* Sc3Co4Cu (R-3m): ML-r²SCAN product of bulk resistivity and mean free path (ρ0λ) along the optimal axis 17 ×10⁻¹⁶ Ω m²